Rough figures, taken from calculations and perturbed at random

At the approximate HSE06 level, the O vacancy adjacent to the F_O substitutional defect in rutile GeO2 (P42/mnm) shows a transition level for +3/+1 relative to the VBM of 1.82 eV.
At the approximate HSE06 level, Zn in place of one Si atom in silicon shows a E(0/-1) − E_VBM of 0.86 eV.
According to approximate HSE06, Fe on Ga's site next to In on Ga's site in beta-Ga2O3 (C2/m) has a +1/0 charge-state transition energy above the VBM of 0.88 eV.
According to approximate HSE06, Al on Zr's site next to C on O's site in monoclinic ZrO2 (P21/c) (remark: the host may rearrange around Al_Zr–C_O(+5); Al_Zr–C_O(+5) may not be converged) has a +5/+3 charge-state transition energy above the VBM of 2.23 eV.
According to approximate HSE06, Ti replacing a Hf atom next to interstitial N in baddeleyite-type HfO2 (remark: Ti_Hf–N_i can rearrange into a lower defect) has a thermodynamic +3/+2 level above the valence band of 1.72 eV.
According to approximate HSE06, Ga on Al's site next to a vacancy of Al in α-Al2O3 (remark: Ga_Al–v_Al(+1) can rearrange into a lower defect; Ga_Al–v_Al can rearrange into a lower defect) has a ε(+1/0) above the valence band maximum of 0.36 eV.
According to approximate HSE06, the Ga_Si-S_C pair in 4H-SiC has a transition level above valence band (+1/0) of 2.52 eV.
At the approximate HSE06 level, the Cl_S-V_S pair in bulk 2H-MoS2 (remark: Cl_S–v_S(+1) has its parts in two layers) shows a transition level above valence band (+1/0) of 0.09 eV.
According to approximate HSE06, substitutional magnesium on the aluminum sublattice next to a Sr_La substitution in rhombohedral LaAlO3 (remark: the host may rearrange around Mg_Al–Sr_La(+1)) has an energy of the +1/0 transition above the valence band top of -0.13 eV.